Properties predicted by machine learning for possibly hypothetical materials (not first-principles results).

Within ML-DFT (r2SCAN), the (100) surface of Nb4GaSb2 [I4/mcm] is found to have a ΔE_H* (r2SCAN) of -1.06 eV.
Within an ML model of the study of adsorption in HSE06+D4 (starting from r2SCAN's structures), Ni4RhAl3 (001) [P4/mmm, #123] is found to have a HSE06+D4 adsorption energy of chlorine of -1.68 eV.
Within ML-DFT (r2SCAN), PtV2Se6 (111) [C2/m, #12] is found to have a CO adsorption energy using the regularized-restored SCAN (r²SCAN) functional of -0.77 eV.
The (100) surface of MgPdSb [F-43m] was studied in ML-BEEF-vdW, on RPBE's structures, where its S adsorption energy (BEEF-vdW) equals -1.07 eV.
YZr7Si4Sb8As4 (001) [P-4m2, #115] was studied in ML-RPBE, where its RPBE-calculated hydrogen adsorption energy ΔE_H* equals -0.04 eV.
Sr2SnC3 (12-1) [P-1, #2] was studied in an ML model of the study of adsorption in HSE06+D4 (starting from r2SCAN's structures), where its energy of adsorption of NH3 from the D4-corrected HSE06 hybrid functional equals -0.84 eV.
Within ML-RPBE, CaMg5Au2 (010) [Immm, #71] is found to have a RPBE-calculated oxygen adsorption energy ΔE_O* of -1.83 eV.
DyNiGe2 (031) [Immm, #71] was studied in ML-DFT (r2SCAN), where its ΔE_H* (r2SCAN) equals -0.27 eV.
The (11-22) surface of ReOs [P-6m2] was studied in ML-DFT (r2SCAN), where its ΔE_C* (r2SCAN) equals 0.97 eV.
Within ML-BEEF-vdW, on RPBE's structures, Pd5Si2Bi2 (100) [Cmce, #64] is found to have a H adsorption energy (BEEF-vdW) of 0.17 eV.
Within ML-DFT (r2SCAN), Cu2Ni9O13 (001) [Cm, #8] is found to have a NH3 adsorption energy using the regularized-restored SCAN (r²SCAN) functional of -1.46 eV.
Na7Ga2Pd (001) [P4/mmm, #123] was studied in an ML model of the study of adsorption in HSE06+D4 (starting from r2SCAN's structures), where its HSE06+D4 adsorption energy of nitrogen equals 0.46 eV.
Within an ML model of the study of adsorption in HSE06 (starting from r2SCAN's structures), Li5GeN3 (100) [C2/c, #15] is found to have an adsorption energy E_ads of CO calculated with the HSE06 hybrid functional of -1.11 eV.
Within an ML model of the study of adsorption in HSE06 (starting from r2SCAN+rVV10's structures), Ca5Sm2Rh (100) [C2/m, #12] is found to have an adsorption energy E_ads of CO calculated with the HSE06 hybrid functional of -1.86 eV.
Nd2IrRuSn2 (10-10) [P-62m, #189] was studied in an ML model of the study of adsorption in HSE06 (starting from r2SCAN's structures), where its S adsorption energy (HSE06) equals -2.54 eV.
HfTi4S8 (01-12) [R-3m, #166] was studied in an ML model of the study of adsorption in HSE06+D4 (starting from r2SCAN+rVV10's structures), where its energy of adsorption of CO from the D4-corrected HSE06 hybrid functional equals -0.88 eV.
LaNiCu4 (10-11) [P-6m2, #187] was studied in ML-RPBE, where its RPBE adsorption energy of CO equals -1.55 eV.
HfPt9Sn2 (112) [P41, #76] was studied in ML-RPBE, where its RPBE-calculated carbon adsorption energy ΔE_C* equals 2.34 eV.
Within ML-RPBE, Ga4Co9Rh9W2 (110) [P4/mmm, #123] is found to have a RPBE-calculated nitrogen adsorption energy ΔE_N* of -0.75 eV.
Within an ML model of the study of adsorption in HSE06 (starting from r2SCAN's structures), Hf2CSe (10-11) [P63/mmc, #194] is found to have a H adsorption energy (HSE06) of -1.26 eV.
Co8Zn2C3 (110) [Cmmm, #65] was studied in ML-RPBE, where its RPBE-calculated hydrogen adsorption energy ΔE_H* equals -0.39 eV.
HfTaGaB (23-1) [P2/m, #10] was studied in ML-RPBE, where its RPBE-calculated hydrogen adsorption energy ΔE_H* equals -0.91 eV.
Fe2CoP2 (201) [P4/mbm, #127] was studied in ML-DFT (r2SCAN), where its ΔE_H* (r2SCAN) equals -0.46 eV.
Within ML-RPBE, Er5S7 (100) [C2/m, #12] is found to have a RPBE-calculated hydrogen adsorption energy ΔE_H* of -0.30 eV.
Ni4HfO6 (101) [I4/mmm, #139] was studied in ML-RPBE, where its RPBE-calculated hydrogen adsorption energy ΔE_H* equals -0.39 eV.
Eu4TbC3P2 (001) [C2, #5] was studied in ML-RPBE, where its RPBE adsorption energy of COOH equals -1.31 eV.
PuHf7Zn8N8 (001) [C222, #21] was studied in ML-RPBE, where its RPBE-calculated hydrogen adsorption energy ΔE_H* equals -0.27 eV.
Within ML-RPBE, the (0001) surface of K2CuP [P63/mmc] is found to have a RPBE-calculated nitrogen adsorption energy ΔE_N* of 1.37 eV.
Within ML-RPBE, Ni3PtSi8 (111) [Pm-3m, #221] is found to have a RPBE-calculated hydrogen adsorption energy ΔE_H* of -0.06 eV.
Na3BiMg2O6 (31-1) [C2/m, #12] was studied in an ML model of the study of adsorption in HSE06 (starting from r2SCAN's structures), where its H adsorption energy (HSE06) equals -1.55 eV.
YZr2Ga5Ni2Pd2 (010) [Pnc2, #30] was studied in ML-RPBE, where its RPBE-calculated carbon adsorption energy ΔE_C* equals 2.19 eV.
Within ML-RPBE, CoN (100) [F-43m, #216] is found to have a RPBE adsorption energy of CO of -0.82 eV.